Estimated by a model fitted to DFT

crystal; space group; case; functional; result
4H-SiC; -; single P atom replacing Si as a nearest neighbour of a single Na atom replacing C; surrogate HSE06; binding energy of the neutral pair 3.49 eV
polar orthorhombic HfO2; -; Te_O substitutional defect as a nearest neighbour of F occupying one O site; ML-HSE06; energy released by the reaction F_O(-1) + Te_O(-2) → F_O–Te_O(-3) 1.08 eV
hafnon (HfSiO4); -; vacancy on the hafnium site paired with a nickel interstitial; ML-estimated HSE06; stabilization energy of the pair in v_Hf(-4) + Ni_i(+1) → v_Hf–Ni_i(-3) 3.88 eV
wurtzite GaN; -; potassium interstitial beside a missing nitrogen atom; ML-predicted HSE06; binding energy (attraction positive) for v_N(+1) + K_i(+1) → v_N–K_i(+2) -0.05 eV
Si2N2O; Cmc21; extra K atom between lattice sites in the first coordination shell of a single Ti atom replacing Si; ML-predicted HSE06; binding energy, neutral complex from neutral partners 2.86 eV
monoclinic ZrO2; -; nearest-neighbor pair of a missing zirconium atom and aluminum in place of one zirconium atom; surrogate HSE06; pair binding energy at total charge -5 0.08 eV
α-Al2O3; -; As replacing an O atom paired with La at an Al site; ML-predicted HSE06; binding energy of the 0 complex 0.54 eV
germanium; -; As substituting for Ge next to a Zn atom occupying a Ge site; estimated HSE06; E_B (neutral) 1.62 eV
rutile SnO2; P42/mnm; Nb occupying one Sn site directly beside the Cu_Sn substitutional defect; ML-estimated HSE06; energy gain upon Cu_Sn(-2) + Nb_Sn(+1) → Cu_Sn–Nb_Sn(-1) 1.57 eV
β-Ga2O3; -; Cu_i interstitial beside N substituting for O; ML-estimated HSE06; pair binding energy at total charge +1 0.75 eV
wurtzite AlN; P63mc; Mn_Al substitutional defect as a nearest neighbour of the Li interstitial; surrogate HSE06; fixed-charge binding energy (q = +2) -0.36 eV
HfZrO4; Pc; Lu_Hf-Si_Hf complex, an ordered alloy; ML-HSE06; binding energy (positive if they attract) (between neutral defects) 0.78 eV
ZnTe; F-43m; 1NN complex of Zr substituting for Zn with Sc at a site normally held by Zn; ML-HSE06; binding energy (positive if they attract) (Fermi level at mid-gap) -0.14 eV
β-Si3N4; P63/m; O atom occupying a N site beside a Ca atom occupying a Si site; ML-predicted HSE06; binding energy (positive if they attract) (Ca_Si(0) + O_N(+1) → Ca_Si–O_N(+1)) 1.64 eV
low quartz (silicon dioxide); -; vanadium at an interstitial site adjacent to hafnium substituting for silicon; estimated HSE06; association energy for neutral defects (energy cost of separating the pair) 0.62 eV
bixbyite In2O3; Ia-3; Al at a site normally held by In immediately neighbouring a single C atom replacing In; ML-predicted HSE06; binding energy (positive if they attract) (Al_In(0) + C_In(+1) → Al_In–C_In(+1)) 0.4 eV
zinc-blende GaAs; F-43m; single Ge atom replacing Ga and one S atom in place of a host As atom on neighbouring sites; estimated HSE06; fixed-charge binding energy for Ge_Ga(+1) + S_As(+1) + 2 e⁻ → Ge_Ga–S_As(0) 0.26 eV
2H-MoS2; -; nearest-neighbor pair of interstitial O and Nb on the Mo site; ML-estimated HSE06; binding energy (attraction positive) for Nb_Mo(-1) + O_i(0) → Nb_Mo–O_i(-1) 0.08 eV
hexagonal La2O3; P-3m1; complex of substitutional Ti on the La sublattice and an Y atom occupying a La site; ML-HSE06; binding energy evaluated at the conduction band's bottom -0.06 eV
zinc-blende CdTe; -; cobalt interstitial next to an oxygen interstitial; ML-HSE06; binding energy of the neutral pair 0.27 eV
C; Fd-3m; Sb at a site normally held by C and one Mg atom in place of a host C atom on neighbouring sites; estimated HSE06; binding energy for all-neutral constituents 6.46 eV
anatase (titania); -; defect pair of a Ca atom occupying a Ti lattice site and vanadium in an interstitial position; ML-HSE06; binding energy (positive if bound) for Fermi level at the host's own trapped hole's level -0.1 eV
hexagonal GeO2; -; complex of an extra Be atom between lattice sites and Sn at a site normally held by Ge at nearest-neighbour separation; surrogate HSE06; binding energy of the neutral pair 1.12 eV
bulk 2H-WS2; -; W at an interstitial site and an interstitial W atom on neighbouring sites; ML-HSE06; Fermi-level-dependent binding energy at the valence band's top -0.38 eV
wurtzite ZnO; -; single C atom replacing Zn with the Cl-on-O substitution as its nearest neighbour; ML-estimated HSE06; stabilization energy of the pair in C_Zn(+2) + Cl_O(+1) → C_Zn–Cl_O(+3) -0.59 eV
tetragonal SrTiO3; -; Na on Sr's site next to W on Sr's site; surrogate HSE06; fixed-charge binding energy for Na_Sr(-1) + W_Sr(0) → Na_Sr–W_Sr(-1) -0.08 eV
silicon; -; C at a Si site paired with an extra, interstitial Si atom; ML-estimated HSE06; binding energy for all-neutral constituents 1.39 eV
h-BN; -; Cu on the B site paired with Nb in place of one B atom; estimated HSE06; binding energy (positive if they attract) (Fermi level at mid-gap) 2.87 eV
cubic CaF2; -; complex of a single Ta atom replacing Ca and the Ca monovacancy at nearest-neighbour separation; surrogate HSE06; binding energy (positive if they attract) (Ta_Ca(+1) + v_Ca(-2) → Ta_Ca–v_Ca(-1)) 0.93 eV
zinc-blende ZnSe; -; interstitial Co next to interstitial Co; surrogate HSE06; binding energy of the pair in charge state +2 -0.17 eV
zinc-blende SiGe; -; P substituting for Si as a nearest neighbour of the Fe_i defect, an ordered alloy; estimated HSE06; energy gain upon P_Si(+1) + Fe_i(0) + e⁻ → P_Si–Fe_i(0) 0.04 eV
zinc-blende GaP; -; complex of C on the P site and Cd in place of one Ga atom; ML-estimated HSE06; binding energy (positive if they attract) (between neutral defects) 0.02 eV